Calculated results with some random noise added

When the Ga_Al-Mg_Al pair in alpha-Al2O3 (space group R-3c) is calculated with approximate HSE06, the binding energy (positive if they attract) (between neutral defects) is -0.01 eV.